{"formula": "trigonal CaGaGe", "sg": "P3m1", "xc": "ML-r2SCAN meta-GGA", "vibrational Helmholtz energy A_vib at 50 K [meV per atom]": 27}
{"formula": "hexagonal Mn4S5Sr", "sg": "P63/mmc", "xc": "ML-r2SCAN meta-GGA", "E_coh [eV atom⁻¹]": 4.2}
{"formula": "cubic CuGeRhRu", "sg": "F-43m", "xc": "ML-r2SCAN meta-GGA", "imaginary part of the dielectric constant due to interband transitions at 5 eV": 7.1}
{"formula": "orthorhombic AsBS4", "sg": "I222", "xc": "ML-r2SCAN+rVV10", "rate of change of the band gap with pressure [meV/GPa]": -165}
{"formula": "trigonal C2Pb2TiV3", "sg": "P3m1", "xc": "ML-r2SCAN meta-GGA", "C33 [GPa]": 223}
{"formula": "orthorhombic BiCaRh", "sg": "Imma", "xc": "ML-r2SCAN meta-GGA", "Debye sound velocity v_D [km s⁻¹]": 2.2}
{"formula": "NiPdPtAu", "sg": "P4mm", "xc": "ML-r2SCAN meta-GGA", "E_coh [eV atom⁻¹]": 4.5}
{"formula": "monoclinic Mg2O6SbY", "sg": "P21/c", "xc": "ML-HSE06 hybrid DFT", "cell volume per atom [Å3/atom]": 12}
{"formula": "hexagonal Ca2GaNi3", "sg": "P63/mmc", "xc": "ML-r2SCAN meta-GGA", "largest principal value of ω_p [eV]": 4.2}
{"formula": "tetragonal Ba3Lu2S6", "sg": "I4/mmm", "xc": "ML-r2SCAN+rVV10", "incompressibility K [GPa]": 54}
{"formula": "cubic La2MgS4", "sg": "Fd-3m", "xc": "ML-r2SCAN meta-GGA", "refractive index": 2.2}
{"formula": "orthorhombic Br6CaTh", "sg": "Pmma", "xc": "ML-r2SCAN + SOC", "spin splitting Δ_CB [meV]": 0}